ML-r2SCAN+rVV10 predicts that the NdRhO3(011)/Sb(0001) interface (remark: this method failed a lab check) has a work of separation per unit area of 1.41 J m-2.